Estimated by a model fitted to DFT

Calculations on Ge replacing an Al atom next to a Ni atom at an interstitial site in α-Al2O3 with ML-predicted HSE06 yield a charge-conserving binding energy for Ge_Al(-1) + Ni_i(0) → Ge_Al–Ni_i(-1) of 0.96 eV.
Calculations on a gallium interstitial beside carbon substituting for gallium in wurtzite GaN with estimated HSE06 yield a pair binding energy at total charge 0 of 4.29 eV.
With surrogate HSE06, we obtain for the first-neighbour pair formed by substitutional B on the Hf site and interstitial Cu in baddeleyite-type HfO2 a binding energy (positive if they attract) (between neutral defects) of 5.68 eV.
Calculations on the V_Si-Fe_i complex in silicon with estimated HSE06 yield a reaction energy gain for v_Si(-2) + Fe_i(0) → v_Si–Fe_i(-2) of 1.92 eV.
With ML-HSE06, we obtain for a complex of one Sn atom in place of a host C atom and Be at an interstitial site at nearest-neighbour separation in 4H-SiC a binding energy for all-neutral constituents of 0.54 eV.
Calculations on the nearest-neighbour pair of the W-on-Ga substitution and an extra Li atom between lattice sites in beta-Ga2O3 (space group C2/m) with ML-estimated HSE06 yield a binding energy of the pair in charge state +1 of 0.07 eV.
Calculations on a nearest-neighbor pair of an extra, interstitial manganese atom and tin at a gallium site in zinc-blende GaAs with ML-estimated HSE06 yield an association energy for Sn_Ga(+1) + Mn_i(+1) → Sn_Ga–Mn_i(+2) of -0.27 eV.
With ML-HSE06, we obtain for a nearest-neighbor pair of tellurium substituting for oxygen and lithium substituting for silicon in α-quartz SiO2 (space group P3221) a pair binding energy at total charge -3 of 1.41 eV.